Formula; Functional; Remark; Estimated Tauc optical gap [eV]
amorphous Te89Ga11 oxide; ML-r2SCAN with HSE06's shift; "a learned potential made the glass; this method failed a lab check"; 3.61